Estimates for ideal, clean interfaces

Calculations on the WC-type MoP (10-10)/trigonal GeO2 (10-11) interface with ML-estimated r2SCAN+rVV10 (remark: this method failed a lab check: work of separation) yield a work of separation W_sep of 1.29 J/m^2.

With ML-estimated r2SCAN+rVV10, we obtain for the monoclinic Pt6Si5 (001)/tetragonal Ti2N (210) interface a work of separation W_sep of 4.02 J/m^2.

With ML-estimated r2SCAN+rVV10, we obtain for the D03 LaMg3 (100)/tetragonal BaTe3 (001) interface (remark: this method failed a lab check: work of separation) a work of separation W_sep of 1.99 J/m^2.

With ML-estimated r2SCAN+rVV10, we obtain for the trigonal SnSe2 (0001)/rhombohedral RbErS2 (0001) interface a work of separation W_sep of 0.38 J/m^2.

With ML-estimated r2SCAN+rVV10, we obtain for V(110) on BeAl2O4(101) (olivine structure) (remark: this method failed a lab check: a work of adhesion's change between two substrates) a work of separation W_sep of 2.18 J/m^2.

With ML-estimated r2SCAN+rVV10, we obtain for the orthorhombic IrSi (101)/cubic Si (100) interface (remark: this method failed a lab check: work of separation) a work of separation W_sep of 2.66 J/m^2.

With ML-estimated r2SCAN+rVV10, we obtain for the cubic NiAl (110)/triclinic Te3SeO8 (001) interface (remark: this method failed a lab check: work of separation) a work of separation W_sep of 0.54 J/m^2.

Calculations on R-3m LiPb(10-11) on Pnma TiSi(210) with ML-estimated r2SCAN+rVV10 yield a work of separation W_sep of 1.29 J/m^2.

With ML-estimated r2SCAN+rVV10, we obtain for the tetragonal Mo5Ge3 (101)/cubic LuMg (110) interface a work of separation W_sep of 3.13 J/m^2.

Calculations on Ag (001) deposited on ZrSi2 (001) with ML-estimated r2SCAN+rVV10 (remark: this method has passed no lab check, and failed one on pairs that react) yield a work of separation W_sep of 2.08 J/m^2.

With ML-estimated r2SCAN+rVV10, we obtain for the cubic ScPt3 (110)/tetragonal ZnSnAs2 (110) interface (remark: this method failed a lab check: work of separation) a work of separation W_sep of 3.08 J/m^2.

With ML-estimated r2SCAN+rVV10, we obtain for the C15 ZrW2 (110)/orthorhombic Zr2Se (100) interface a work of separation W_sep of 2.81 J/m^2.

With ML-estimated r2SCAN+rVV10, we obtain for the cubic ZrRu (100)/orthorhombic BaSiO3 (001) interface (remark: this method failed a lab check: work of separation) a work of separation W_sep of 1.18 J/m^2.

Calculations on the hexagonal HfB2 (10-11)/monoclinic Pt3Si (10-1) interface with ML-estimated r2SCAN+rVV10 yield a work of separation W_sep of 3.73 J/m^2.

With ML-estimated r2SCAN+rVV10, we obtain for Os (0001) deposited on LaPO4 (001) (remark: this method failed a lab check: a work of adhesion's change between two substrates) a work of separation W_sep of 1.01 J/m^2.

With ML-estimated r2SCAN+rVV10, we obtain for Pnma IrSi(011) on P63/mmc AuSn(10-10) a work of separation W_sep of 2.13 J/m^2.

Calculations on Fd-3m Bi2Ir2O7(111) on Fd-3m LiGa(111) with ML-estimated r2SCAN+rVV10 yield a work of separation W_sep of 2.23 J/m^2.

With ML-estimated r2SCAN+rVV10, we obtain for the D03 Fe3Si (110)/hexagonal WN (10-10) interface a work of separation W_sep of 2.9 J/m^2.

Calculations on R-3m LiPb(10-11) on Pmmn Ag3Sn(001) with ML-estimated r2SCAN+rVV10 yield a work of separation W_sep of 1.21 J/m^2.

Calculations on P63/mmc Cr2AlC(0001) on R-3m PtCoO2(0001) with ML-estimated r2SCAN+rVV10 yield a work of separation W_sep of 7.55 J/m^2.

Calculations on Y (0001) deposited on NiGe (210) with ML-estimated r2SCAN+rVV10 (remark: this method has passed no lab check, and failed one on pairs that react) yield a work of separation W_sep of 3.1 J/m^2.

With ML-estimated r2SCAN+rVV10, we obtain for Ta (110) deposited on MoN (0001) (remark: this method has passed no lab check, and failed one on pairs that react) a work of separation W_sep of 5.47 J/m^2.

With ML-estimated r2SCAN+rVV10, we obtain for the cubic ZrN (100)/tetragonal AlGaAs2 (112) [zincblende (110)] interface (remark: this method failed a lab check: work of separation) a work of separation W_sep of 1.29 J/m^2.

Calculations on Cmcm ZrGe2(010) on Fd-3m LuRh2(111) with ML-estimated r2SCAN+rVV10 yield a work of separation W_sep of 3.76 J/m^2.

With ML-estimated r2SCAN+rVV10, we obtain for the tetragonal Ba3In2O6 (001)/cation-ordered rock-salt Li3NbO4 (100) interface a work of separation W_sep of 0.99 J/m^2.

Calculations on the L10 NbIr (101)/rhombohedral Sb (0001) interface with ML-estimated r2SCAN+rVV10 yield a work of separation W_sep of 1.78 J/m^2.

With ML-estimated r2SCAN+rVV10, we obtain for the AuCu3-type TmIn3 (111)/hexagonal InN (11-20) interface (remark: this method failed a lab check: work of separation) a work of separation W_sep of 1.97 J/m^2.

With ML-estimated r2SCAN+rVV10, we obtain for the trigonal Ag2F (10-10)/tetragonal TaMoN (001) interface a work of separation W_sep of 1.92 J/m^2.

With ML-estimated r2SCAN+rVV10, we obtain for the tetragonal Nb4O5 (100)/C15 ZrW2 (110) interface a work of separation W_sep of 4.05 J/m^2.

With ML-estimated r2SCAN+rVV10, we obtain for I4/mcm Ta5Ge3(101) on P-6m2 MoC(11-20) a work of separation W_sep of 5.11 J/m^2.

With ML-estimated r2SCAN+rVV10, we obtain for the B20 PdGa (100)/tetragonal MoSi2 (001) interface a work of separation W_sep of 2.72 J/m^2.

With ML-estimated r2SCAN+rVV10, we obtain for the cubic ZrRu (100)/bcc Li (100) interface a work of separation W_sep of 2.53 J/m^2.